A fitted model's guesses for materials that may not exist (not first-principles results).

| crystal | symmetry | system | method | remark | result |
|---|---|---|---|---|---|
| AlN(0001)/Zr5Ge3 interface | - | - | ML-DFT-r2SCAN | - | interfacial energy γ 2.1 J m-2 |
| Ba4PdSe3 | Pm-3m, cubic | K-on-Ba substitution | ML-r2SCAN+rVV10 with HSE06 band edges | further charges may be stable | (0/−) CTL above the VBM 0.2 eV |
| Ag2CdGeTe2Se2 | C2, monoclinic | Sr-on-Ag substitution | ML-DFT-HSE06 | further charges may be stable | (+/0) CTL above the VBM 0.8 eV |
| film of MoSi2(110) on monoclinic HfO2(10-1), coincidence cell 2 | - | - | ML-r2SCAN+rVV10 with HSE06 band edges | this method failed a lab check | Schottky barrier to the conduction band 2.0 eV |
| LiMnBe15AlPd2 | P3m1, trigonal | - | ML-DFT-r2SCAN | - | shear modulus G 124 GPa |
| KNa3RuO5 | C2/m | (100) surface, from the bulk band edges | ML-DFT-r2SCAN | - | ionisation energy 3.1 eV |
| Fe–Co–P glass (75 at.% Fe, 13 at.% Co and 12 at.% P) | - | - | ML-DFT-r2SCAN | a learned potential made the glass | density ρ 7.5 g cm⁻³ |
| YSr4Ti15 | P4/mmm, tetragonal | - | ML-DFT-r2SCAN | - | predicted bandgap 0.0 eV |
| ZrNbCu6Mo2 | R-3m, rhombohedral | - | ML-DFT-r2SCAN | - | predicted bandgap 0.0 eV |
| BaCu2As4 | Fddd, orthorhombic | (011)-oriented surface | ML-RPBE | - | energy of hydrogen adsorption with the revised Perdew–Burke–Ernzerhof (RPBE) functional 0.1 eV |
| MgGa on amorphous Al2O3 | - | - | ML-DFT-r2SCAN | a learned potential made the glass | unrelaxed work of adhesion 1.6 J m-2 |
| CsTa2O5F | Pna2_1, orthorhombic | - | ML-r2SCAN+rVV10 | - | formation energy from the elements -3.2 eV per atom |
| MgZr9ScCo6Si13 | P6_3/mmc, hexagonal | - | ML-DFT-r2SCAN | - | shear modulus G 101 GPa |
| AcOBr | P4/nmm, tetragonal | - | ML-DFT-r2SCAN | - | high-frequency dielectric constant 4.1 |
| Rh3Pb2Sn | P6/mmm | (10-11) surface | ML-r2SCAN+rVV10 | - | electron work function 4.4 eV |
| Y2ScSbO7 | Imma, orthorhombic | at 300 K | ML-r2SCAN+U | - | lattice thermal conductivity κ_l in the absence of isotopic disorder 2.5 W/(m·K) |